PdGa3Al8Sb12 (space group P1), (101) surface
functional: ML-r2SCAN+rVV10
surface energy: 0.8 J/m²

PrCr2Si2C (space group P4/mmm), (0 0 1) face
functional: ML-GGA-PBEsol
surface energy: 1.7 J/m²

Cs2SiTe3 (space group C2/m), (1 1 -1) face
functional: ML-r²SCAN
surface energy: 0.1 J/m²

GeBrI (space group P3m1), (01-12) face
functional: ML-r²SCAN
surface energy: 0.1 J/m²

Y3CuBe2Ge3 (space group P-62m), (10-10) face
functional: ML-r²SCAN
surface energy: 1.5 J/m²

La2VI6 (space group P21/c), (0 0 1) face
functional: ML-r²SCAN
surface energy: 0.1 J/m²

Sc3S (space group R3m), (10-14) surface
functional: ML-r2SCAN+rVV10
surface energy: 1.3 J/m²

PtRhTe2 (space group R3m), (01-12) face
functional: ML-RPBE
surface energy: 0.3 J/m²

Mg16Ti7GeO32 (space group C2), (22-1) surface
functional: ML-r²SCAN
surface energy: 1.3 J/m²

MgMnAu2O6 (space group C2/c), (1 1 -1) face
functional: ML-r2SCAN+rVV10
surface energy: 1.2 J/m²

Zr3Fe5Al (space group P63/mcm), (11-23) face
functional: ML-r²SCAN
surface energy: 2.3 J/m²

HgCa3Nb4O14 (space group C2/m), (0 2 1) face
functional: ML-r²SCAN
surface energy: 1.0 J/m²

AgGe2As3 (space group Cc), (1 1 0) face
functional: ML-r²SCAN
surface energy: 0.5 J/m²

NiPu2O8 (space group C2/m), (2 0 -1) face
functional: ML-r2SCAN+U
surface energy: 0.4 J/m²

PbAl2O4 (space group P21), (0 0 1) face
functional: ML-r2SCAN+rVV10
surface energy: 1.2 J/m²

Mn2Ga2FeSi4 (space group P-3m1), (10-12) face
functional: ML-r²SCAN
surface energy: 1.5 J/m²

KSc3O5 (space group Pnma), (410) surface
functional: ML-r2SCAN+rVV10
surface energy: 1.1 J/m²

Ti2ZrPdGe2 (space group P-43n), (100) surface
functional: ML-r2SCAN+rVV10
surface energy: 2.0 J/m²

BaLa2Ni3Sn6 (space group Cmcm), (1 1 1) face
functional: ML-r²SCAN
surface energy: 0.9 J/m²

Na4Ca2SiP4 (space group Cc), (2 2 -1) face
functional: ML-r²SCAN
surface energy: 0.6 J/m²

Si2SeO (space group P21/m), (001) surface
functional: ML-r2SCAN+rVV10
surface energy: 0.2 J/m²

HfTa3C2 (space group P-3m1), (10-12) surface
functional: ML-r²SCAN
surface energy: 2.6 J/m²

ZnY2S2 (space group I4/mmm), (2 1 3) face
functional: ML-r2SCAN+rVV10
surface energy: 0.9 J/m²

SmAg2Zn3 (space group P6/mmm), (21-31) face
functional: ML-r²SCAN
surface energy: 1.2 J/m²